Calculated results with some random noise added

monoclinic hafnia in P2$_1$/c, Al$_\text{Hf}$-Ca$_\text{Hf}$ complex by approximate DFT-HSE06 (remark: the host may rearrange around Al_Hf–Ca_Hf(0); the host may rearrange around Al_Hf–Ca_Hf(-1)) → trap level E$_t$ − E$_v$ (0/-1) 0.36 eV
4H-silicon carbide, defect pair of C-site Cl and Si-site vanadium by approximate DFT-HSE06 → trap level E$_t$ − E$_v$ (+3/+2) 1.11 eV
α-quartz SiO2 in P3221, O vacancy by approximate DFT-HSE06 (remark: at or just beyond a band edge in HSE06) → trap level E$_t$ − E$_v$ (-1/-2) 8.29 eV
theta-Al2O3 in C2/m, N on O's site next to a vacancy of Al by approximate DFT-HSE06 (remark: N_O–v_Al(+2) can rearrange into a lower defect; N_O–v_Al can rearrange into a lower defect) → trap level E$_t$ − E$_v$ (+3/+2) 1.6 eV